Estimated by a model fitted to DFT

Crystal	Method	Remark	Work of separation [J/m²]
Sc(0001)/WO3(−101) interface	surrogate r2SCAN+rVV10	this method failed a lab check: a work of adhesion's change between two substrates	2.71
P-6m2 NbN(10-10) on I4/mmm Y2BiO2(103)	surrogate r2SCAN+rVV10	-	1.37
tetragonal AlInAs2(100) [zincblende (110)]/cubic OsSi(110) interface	surrogate r2SCAN+rVV10	-	2.21
bct In(101)/rhombohedral RbSmS2(10-14) interface	surrogate r2SCAN+rVV10	this method failed a lab check: work of separation	0.59
NiAl(110) on HfSi2(111) (C49 structure)	surrogate r2SCAN+rVV10	this method has passed no lab check, and failed one on pairs that react	2.61
bct In(110)/trigonal CaCd2P2(10-11) interface	surrogate r2SCAN+rVV10	this method failed a lab check: work of separation	0.76
Na(110)/Ti-ended Ti3SiC2(0001) interface	surrogate r2SCAN+rVV10	this method has passed no lab check, and failed one on pairs that react	1.29
cubic PtP2(100)/chalcopyrite MgGeAs2(100) interface	surrogate r2SCAN+rVV10	-	1.54